Estimated by a model fitted to DFT

K (110)–ZrO2 (001) (tetragonal zirconia type) interface by ML-r2SCAN+rVV10 (remark: this method failed a lab check: a work of adhesion's change between two substrates) → work of interfacial separation per unit area 0.74 J/m2
ThGe (100) (Fm-3m)/Gd2BiO2 (001) (I4/mmm) stack by ML-r2SCAN+rVV10 → interface separation energy 2.1 J/m2